These calculated values have been blurred a little, so none is exact

When interstitial La (La_i) diffusion in zincblende boron nitride (F-43m, no. 216) (3+ charge state) is calculated with approximate r2SCAN (remark: In r2SCAN a form with the displaced host atom further from the guest, or the host further rearranged, lies up to 1.0 eV below the lowest compact form), the migration barrier (in all three dimensions) is 3.69 eV.

We ran approximate HSE06 on migration of the Ga_B–V_B pair in zincblende boron arsenide (F-43m, no. 216) (3- charge state) (remark: The r2SCAN search in 216 sites also met a path whose top is at only about 3.4 eV) and found that its migration barrier (in all three dimensions) is 3.94 eV.

When Ru migration by the interstitial mechanism in WSe2 (P63/mmc) (bulk 2H, charge 0, unpaired electrons: 2) is calculated with approximate r2SCAN, the migration barrier (within the (0 0 1) plane) is 0.94 eV.

We ran approximate r2SCAN on migration of the Cl_Se–V_Se pair in zinc selenide (ZnSe) (1+ charge state) and found that its migration barrier (in all three dimensions) is 1.97 eV.

We ran approximate r2SCAN on interstitial Ca (Ca_i) diffusion in zincblende zinc sulfide (F-43m, no. 216) (2+ charge state) and found that its migration barrier (in all three dimensions) is 0.71 eV.

We ran approximate HSE06 on interstitial In (In_i) diffusion in zinc telluride (ZnTe) (3+ charge state) (remark: In r2SCAN a form with the displaced host atom further from the guest, or the host further rearranged, lies up to 0.9 eV below the lowest compact form) and found that its migration barrier (in all three dimensions) is 0.33 eV.

We ran approximate HSE06 on interstitial La (La_i) diffusion in β-silicon nitride (P6_3/m, no. 176) (3+ charge state) and found that its migration barrier (along [0 0 1]) is 0.78 eV.

We ran approximate HSE06 on interstitial Ta (Ta_i) diffusion in garnet YAG (Ia-3d, no. 230) (2+ charge state, unpaired electrons: 1) (remark: By the program's test, r2SCAN's top is a crossing of two electronic states, and not a smooth saddle) and found that its migration barrier (in all three dimensions) is 1.61 eV.